Surrogate-model predictions

Within ML-predicted HSE06, Nb substituting for Zn directly beside O at a site normally held by S in zinc-blende ZnS in F-43m is found to have an equilibrium binding energy at mid-gap of 0.27 eV.